Estimates, from a fitted model

For each compound: ML-estimated E_g [eV]; ML-estimated volume per atom [Å³]; ML-estimated coefficient of thermal conductivity [W/(m K)]; ML-estimated characteristic Debye temperature [K]
BiAgOS0.5Se0.5 1.2 18.5 0.52 221
Ni0.94Zn0.06O 3.9 9.2 16 589
Ag2InAlSe4 1.9 26 0.60 188
BaInLa3S7 2.5 25 0.9 266
GaSb0.95P0.05 0.71 28 13 276
MgLiPS4 3.5 20 1.9 345
CdLi4F6 7.9 10.4 2.3 429
TlScTe3 0.36 31 0.9 154